Estimated by a model fitted to DFT

Q: What does ML-estimated HSE06 give for Te_{i} migration in polar orthorhombic HfO2 (+6 charge state)?
A: The migration barrier is 2.62 eV.

Task: estimate the ML-predicted HSE06 result for Si on Hf's site next to interstitial F in HfSiO4 (space group I41/amd) (remark: shallow levels aren't counted).
Answer: transition level below conduction band (+2/+1) 7.18 eV

Task: estimate the ML-HSE06 result for a C–C defect pair (C_{i}–C_{Al}) in alpha-Al2O3.
Answer: binding energy (positive if they attract) (Fermi level at the conduction band's bottom) 1.87 eV

Task: estimate the ML-HSE06 result for a Na–Cu defect pair (Na_{i}–Cu_{i}) in monoclinic Ga2O3.
Answer: binding energy (positive if they attract) (Fermi level at the conduction band's bottom) 0.82 eV